These calculated values have been blurred a little, so none is exact

formula; symmetry; system; method; result
4H-silicon carbide; P6_3mc, no. 186; Cl_{C}–N_{C}; approximate HSE; association energy (positive means attraction) for neutral defects 0.07 eV
monoclinic hafnium oxide; P2_1/c, no. 14; Ba_{Hf}–Cu_{i}; approximate HSE; charge-state transition level (-1/-3) referenced to the VBM 4.86 eV